Source of all values: a machine-learned model estimating the named method's output, not calculations or measurements. Some random noise has been added.

For Al occupying one Ga site immediately neighbouring one vanadium atom in an interstitial position in GaN (P63mc) (remark: all defects neutral), ML-estimated HSE06 gives the defect-pair binding energy as 1.37 eV.
With the ML-estimated r2SCAN functional, the dopant segregation energy for the Ge_Si substitutional defect at the boundary between Si(001) and a film of Na (remark: an idealized interface) works out to -0.58 eV.
ML-estimated HSE06 | interstitial W and a single Ge atom replacing Si on neighbouring sites in orthorhombic Si2N2O | neutral binding energy (referenced to the two isolated neutral defects, positive if pairing is favoured) | 0.7 eV
For Sn at a site normally held by Si at the buried interface of Lu5Si3-covered Si(001) (remark: an idealized interface), ML-estimated r2SCAN gives the segregation energy as -0.3 eV.
Q: What is the ML-estimated HSE06 pair binding energy (energy of the isolated neutral defects minus that of the neutral pair) for SiGe with the Ge monovacancy sitting right next to Na substituting for Ge? A: 2.6 eV.
This section concerns an interface between CuAl (relaxed from COD 9017528) and Si(110) containing one Pd atom in an interstitial position (remark: an idealized interface), whose segregation energy (dopant energy at the best interface site minus that inside the semiconductor) in ML-estimated r2SCAN is -2.5 eV.
If you need the relaxed interfacial work of separation for pseudobrookite-type Ta3N5(110) coated with Cu(001), with an amount of Al equivalent to 0.88 ML at the boundary (remark: this method failed its lab check), ML-estimated r2SCAN+rVV10 gives about 1.5 J/m2.
For the pair binding energy (neutral charge states, negative if unbound) of the Hf_Si substitutional defect next to one Sb atom in place of a host Si atom in SiGe, ordered as zinc blende (the real alloy is random), ML-estimated HSE06 yields about 0.26 eV.
